ML-r²SCAN+rVV10 with HSE06 band edges predicts that TaTe4(100) [P4/mcc] deposited on Bi12GeO20(100) [I23] (remark: this method failed a lab check) has a Schottky barrier height for electrons of 1.8 eV.
ML-r²SCAN+rVV10 with HSE06 band edges predicts that LiTl(110) [Pm-3m] deposited on HfO2(100) [P42/nmc], coincidence cell 2 (remark: this method failed a lab check) has a Schottky barrier height for electrons of 1.8 eV.
ML-r²SCAN+rVV10 with HSE06 band edges predicts that Zr5Te6(11-20) [P-3m1] deposited on ZnSb(100) [Pbca] (remark: this method failed a lab check) has a Schottky barrier height for electrons of 0.5 eV.
ML-r²SCAN+rVV10 with HSE06 band edges gives P63/mmc TaS2(0001) on P-3m1 Hf2N2S(0001) (remark: this method failed a lab check) a Schottky barrier height for electrons of 1.4 eV.
ML-r²SCAN+rVV10 with HSE06 band edges predicts that Zr2InN(0001) [P63/mmc] deposited on Ag2O3(110) [Fdd2] (remark: this method failed a lab check) has a Schottky barrier height for electrons of 0.4 eV.
ML-r²SCAN+rVV10 with HSE06 band edges predicts that TiAl(110) [P4/mmm] deposited on PrScO3(101) [Pnma] (remark: this method failed a lab check; 4f levels left out) has a Schottky barrier height for electrons of 2.0 eV.
ML-r²SCAN+rVV10 with HSE06 band edges gives TiAl3(101) [I4/mmm] deposited on Cs2O(0001) [R-3m] (remark: this method failed a lab check) a Schottky barrier height for electrons of 1.7 eV.
ML-r²SCAN+rVV10 with HSE06 band edges predicts that F-43m NiMnSb(100) on Pm-3m RbHgF3(100) (remark: this method failed a lab check) has a Schottky barrier height for electrons of 0.0 eV.
ML-r²SCAN+rVV10 with HSE06 band edges predicts that YNi2(110) [Fd-3m] deposited on BiO2(100) [C2/c] (remark: this method failed a lab check) has a Schottky barrier height for electrons of 0.2 eV.
ML-r²SCAN+rVV10 with HSE06 band edges predicts that TiSb2(101) [I4/mcm] deposited on Lu2O3(100) [Ia-3] (remark: this method failed a lab check) has a Schottky barrier height for electrons of 1.8 eV.
ML-r²SCAN+rVV10 with HSE06 band edges gives Na(100) [Im-3m] deposited on BN(110) [F-43m] (remark: this method failed a lab check) a Schottky barrier height for electrons of 1.5 eV.
ML-r²SCAN+rVV10 with HSE06 band edges gives LaB6(111) [Pm-3m] deposited on MgO(100) [Fm-3m], coincidence cell 2 (remark: this method failed a lab check) a Schottky barrier height for electrons of 3.2 eV.
ML-r²SCAN+rVV10 with HSE06 band edges gives TbZn(110) [Pm-3m] deposited on Ca2Nb2O7(110) [Fd-3m] (remark: this method failed a lab check; 4f levels left out) a Schottky barrier height for electrons of 0.3 eV.
ML-r²SCAN+rVV10 with HSE06 band edges gives Cmcm LaRh(111) on P-1 HfZrO4(101) [baddeleyite (-101)] (remark: this method failed a lab check) a Schottky barrier height for electrons of 1.1 eV.
ML-r²SCAN+rVV10 with HSE06 band edges predicts that Pd(111) [Fm-3m] deposited on Si(111) [Fd-3m] (remark: this method failed a lab check) has a Schottky barrier height for electrons of 0.6 eV.
ML-r²SCAN+rVV10 with HSE06 band edges predicts that Pm-3m AuZn(110) on Pm-3m KZnF3(110) (remark: this method failed a lab check) has a Schottky barrier height for electrons of 2.1 eV.
ML-r²SCAN+rVV10 with HSE06 band edges predicts that Ni2Si(100) [Pnma] deposited on Li3TaO4(010) [C2/c] (remark: this method failed a lab check) has a Schottky barrier height for electrons of 2.0 eV.
ML-r²SCAN+rVV10 with HSE06 band edges gives P42/mnm TaO2(100) on Fd-3m ZnAl2S4(110) (remark: this method failed a lab check) a Schottky barrier height for electrons of 0.9 eV.
ML-r²SCAN+rVV10 with HSE06 band edges gives Im-3m W(110) on P-3m1 Sm2O2S(0001) (remark: this method failed a lab check; 4f levels left out) a Schottky barrier height for electrons of 1.0 eV.
ML-r²SCAN+rVV10 with HSE06 band edges predicts that LaMg(111) [Pm-3m] deposited on BaTe(100) [Fm-3m] (remark: this method failed a lab check) has a Schottky barrier height for electrons of 0.1 eV.
ML-r²SCAN+rVV10 with HSE06 band edges gives Pt2Ge(10-11) [P-62m] deposited on LaCuO2(01-12) [R-3m], coincidence cell 2 (remark: this method failed a lab check) a Schottky barrier height for electrons of 2.0 eV.
ML-r²SCAN+rVV10 with HSE06 band edges gives WSi2(101) [I4/mmm] deposited on MgBr2(0001) [P-3m1] (remark: this method failed a lab check) a Schottky barrier height for electrons of 2.4 eV.
ML-r²SCAN+rVV10 with HSE06 band edges predicts that Im-3m Ta(110) on F-43m GaN(110), fit 2 (remark: this method failed a lab check) has a Schottky barrier height for electrons of 0.6 eV.
ML-r²SCAN+rVV10 with HSE06 band edges predicts that ScSe(100) [Fm-3m] deposited on TlInSe2(110) [I4/mcm] (remark: this method failed a lab check) has a Schottky barrier height for electrons of -0.2 eV.